Surrogate-model predictions

ML-r²SCAN+rVV10 run on AlF3(10-14) deposited on BeS(100) finished: ideal work of separation = 0.97 J/m2
ML-r²SCAN+rVV10 run on ScPt3(110) deposited on YB2(10-10) finished: ideal work of separation = 5.55 J/m2